Learned estimates of DFT results for possibly hypothetical materials (not simulated directly)

| crystal | space group | method | work function [eV] |
|---|---|---|---|
| CaIrGe (112) surface | Pnma | ML-r2SCAN | 3.54 |
| BaPd4Cu (11-20) surface | P-6m2 | ML-r2SCAN | 3.83 |